## a-Sb7Te7Se73S13
ML-r2SCAN+D3 results
remark: a learned potential made the glass
formation energy: 0.06 eV/atom

## Pt in W at 450 K
ML-r²SCAN results
free energy of segregation to grain boundaries: -1.76 eV